Surrogate-model predictions

Task: estimate the estimated HSE06 result for Be migration by the vacancy mechanism in YOF (space group R-3m) (rhombohedral, on Y's site, paired with a vacancy of Y, charge -4).
Answer: migration barrier 2.44 eV

Task: estimate the surrogate r2SCAN result for vacancy-assisted diffusion of substitutional sodium on silicon sites in 4H-SiC (singly negative).
Answer: migration barrier 4.49 eV

Task: estimate the surrogate r2SCAN result for C migration by the vacancy mechanism in Al2O3 (space group R-3c) (corundum, on O's site, paired with a vacancy of O, charge +2).
Answer: migration barrier 2.69 eV